Machine-learning estimates, not calculations

formula; symmetry; case; theory; remark; result
3C-silicon carbide; F-43m; V_Si-mediated Cl_Si diffusion, net charge 0; ML-estimated r2SCAN; -; migration barrier 4.54 eV
theta-aluminum oxide; -; complex of W replacing Al and W replacing Al (W_Al–W_Al); surrogate HSE06; shallow levels aren't counted; (-/2-) level relative to the valence band maximum 6.14 eV
polar orthorhombic hafnia; Pca21; Ag_i migration, doubly positive; ML-r2SCAN; -; migration barrier 1.69 eV
GaN; P63mc; P migration by the interstitial mechanism, wurtzite, charge +5; ML-estimated r2SCAN; -; migration barrier 2.24 eV
tetragonal zirconium dioxide; P42/nmc; Al_i migration, singly positive; estimated r2SCAN; -; migration barrier 1.8 eV
beta-Ga2O3; C2/m; I on O's site next to interstitial Ga; estimated HSE06; -; E_bind for neutral defects (energy released on pairing) -0.22 eV